Ba3SiSe5 (space group I4/mcm, tetragonal) by ML-r2SCAN+rVV10 → compression modulus 39.2 GPa